| crystal | symmetry | functional | ΘD [K] |
|---|---|---|---|
| Na3Li3In2F12 garnet | - | ML-DFT (r2SCAN) | 346 |
| monoclinic Nb2NiTa2 | No. 12 | ML-DFT (r2SCAN) | 290 |
| orthorhombic Ca3Co4 | No. 71 | ML-DFT (r2SCAN) | 306 |
| tetragonal P6Pt2Se12S3 | No. 119 | ML-r²SCAN+rVV10 | 142 |